ML estimates for materials that may not exist.

[ML-r2SCAN+U] monoclinic Li₁₀Mn₁₇AsO₃₈ [No. 5]: average phonon frequency = 416 cm^-1